Surrogate-model predictions for materials that may not exist

Q: What does ML-r2SCAN+rVV10 give for Nb at infinite dilution in hexagonal C (space group P6_3/mmc)?
A: The heat of solution from its element is 4.83 eV.

Q: What does ML-r2SCAN meta-GGA give for hexagonal RuCu3O5 (space group P6_3/mmc)?
A: The energy of formation is -0.72 eV/atom.

Task: estimate the ML-r2SCAN+U result for trigonal PuCoRbCl6 (space group P312).
Answer: hole mass 34 m_e

Task: estimate the ML-HSE06 + SOC result for the Ge–AlxGa1−xAs (x = 0.8125) heterointerface, coherently strained to (001)-oriented GaAs (remark: this method failed a lab check).
Answer: hole barrier from the first layer into the second 1.11 eV

Q: What does ML-r2SCAN meta-GGA give for the (012) surface of Si3GeN8 (space group Immm) (from the bulk band edges)?
A: The ionization energy is 6.34 eV.

Task: estimate the ML-r2SCAN and r2SCAN+rVV10 result for rhombohedral TiHfCrO7 (space group R-3).
Answer: static permittivity 22.7

Task: estimate the ML-r2SCAN meta-GGA result for orthorhombic RhCu2F6 (space group Pnnm).
Answer: plasma frequency 0.63 eV

Task: estimate the ML-r2SCAN+rVV10 result for Ge(110) on cubic HfO2(110) (remark: this method failed a lab check).
Answer: work of separation 1.15 J/m²

Task: estimate the ML-r2SCAN with HSE06's shift result for amorphous Si0.91Sr0.09O0.67N0.82 (remark: a learned potential made the glass; this method failed a lab check).
Answer: predicted Tauc gap 4.96 eV

Q: What does ML-r2SCAN meta-GGA give for Al11Ga (space group Cmmm)?
A: The plasma frequency is 9.86 eV.

Task: estimate the ML-r2SCAN meta-GGA result for orthorhombic Pt5Ca3O6 (space group Pmmn).
Answer: plasma frequency 3.26 eV

Q: What does ML-r2SCAN+rVV10 with HSE06 band edges give for the 1L Bi2Te3/Ru(0001) interface (remark: this method failed a lab check)?
A: The electron barrier is -0.72 eV.

Task: estimate the ML-HSE06 hybrid DFT result for tetragonal CuSrSF(111) (space group P4/nmm) (from the bulk band edges).
Answer: ionization energy 4.18 eV

Task: estimate the ML-RPBE result for tetragonal GaZn4Zr3(310) (space group P4/m).
Answer: adsorption energy of NH by RPBE -1.34 eV

Q: What does ML-DD-RSH-CAM give for H_{i} in cubic GaRuFeTa (space group F-43m) (remark: further charges may be stable)?
A: The transition level above valence band (0/-1) is 1.10 eV.

Q: What does ML-r2SCAN+rVV10 with HSE06 band edges give for the 1L TiS3/Ir(111) interface (remark: this method failed a lab check)?
A: The electron barrier is 0.16 eV.

Q: What does ML-r2SCAN meta-GGA give for rhombohedral Mo3Sc (space group R-3m) (remark: without LO-TO splitting)?
A: The top optical phonon is 295 cm-1.

Task: estimate the ML-r2SCAN+rVV10 result for hexagonal Pb2PdZr6 (space group P-62m).
Answer: shear modulus 54 GPa

Q: What does ML-r2SCAN meta-GGA give for tetragonal Zn2Pt2YSr (space group I4/mmm)?
A: The plasma frequency is 4.52 eV.

Task: estimate the ML-r2SCAN meta-GGA result for tetragonal Y4Zr4Ge7 (space group I4/mmm).
Answer: energy of formation -0.92 eV/atom

Task: estimate the ML-r2SCAN+U result for the (100) surface of SbBiO4 (space group I41md).
Answer: surface energy 0.58 J/m2

Q: What does ML-r2SCAN meta-GGA give for CaY2Si2S8 (space group Cc)?
A: The predicted band gap is 3.13 eV.

Q: What does ML-HSE06 + SOC give for the AlAs1−xSbx (x = 0.4375)–HgxMg1−xS (x = 0.5625) heterointerface, coherently strained to (001)-oriented InP (remark: this method failed a lab check)?
A: The electron barrier from the first layer into the second is -1.04 eV.

Q: What does ML-r2SCAN meta-GGA give for monoclinic EuPb4Sb3O13 (space group Cm)?
A: The bulk modulus is 126 GPa.